Values estimated by a neural network for known or invented materials:

rhombohedral NaInO2 (R-3m, #166) was studied in ML-r2SCAN, where its valence-band hole effective mass equals 3.12 m₀.